{"formula": "Zr3Hf2P2Te4", "sg": "R-3m, no. 166", "xc": "ML-r2SCAN+rVV10", "width of hyperbolic range [eV]": 0.000}
{"formula": "AuAg4Mg5", "sg": "P4/mmm, no. 123", "xc": "ML-r2SCAN", "width of hyperbolic range [eV]": 0.000}
{"formula": "Ni16Zn4Y3La", "sg": "P-6m2, no. 187", "xc": "ML-r2SCAN", "width of hyperbolic range [eV]": 0.000}
{"formula": "Ag4CuMg2Sr3Ba2", "sg": "P4/mmm, no. 123", "xc": "ML-r2SCAN", "width of hyperbolic range [eV]": 0.000}
{"formula": "CuY3Ge3", "sg": "C2/m, no. 12", "xc": "ML-r2SCAN", "width of hyperbolic range [eV]": 0.000}
{"formula": "TiZr2Nb", "sg": "C2/m", "xc": "ML-r2SCAN", "width of hyperbolic range [eV]": 0.000}
{"formula": "Ga3Cr4Zn7Ba2Sb2", "sg": "C2/m, no. 12", "xc": "ML-r2SCAN", "width of hyperbolic range [eV]": 0.000}
{"formula": "Ta5Ti4Sc", "sg": "P4/mmm, no. 123", "xc": "ML-r2SCAN", "width of hyperbolic range [eV]": 0.000}
{"formula": "Th6SiS5", "sg": "C2/m, no. 12", "xc": "ML-r2SCAN", "width of hyperbolic range [eV]": 0.000}
{"formula": "SnCoSc", "sg": "Pnma, no. 62", "xc": "ML-r2SCAN", "width of hyperbolic range [eV]": 0.000}
{"formula": "Nb2Sc2BaO6", "sg": "P4/mmm, no. 123", "xc": "ML-r2SCAN+U", "width of hyperbolic range [eV]": 0.301}
{"formula": "La4AlPTe2", "sg": "P2/m", "xc": "ML-r2SCAN+rVV10", "width of hyperbolic range [eV]": 0.000}